Estimated by a model fitted to DFT

Interstitial Co in the +2 charge state in silicon was studied in ML-r2SCAN, where its rate-limiting migration barrier equals 0.61 eV.